Predictions of a model fitted to DFT for real and hypothetical materials (not first-principles results)

[ML-r2SCAN+rVV10 with HSE06 band edges] film of C2/m titanium monoxide (001) on P-3m1 CaMg2Sb2(0001) (remark: this method failed a lab check): n-type Schottky barrier height = 0.42 eV